crystal & symmetry & functional & result \\
\hline
monoclinic Cs4HICl2 & P2/m & ML-HSE06 & predicted least direct gap 4.3 eV \\
La2MgZrO6 & P21/c & ML-r²SCAN+U and HSE06 & electronic polarisability 16 Å³ per formula unit \\